Crystal; Symmetry; Theory; Plasma frequency [eV]
La4Co4SiW; P-6m2; ML-DFT (r2SCAN); 1.97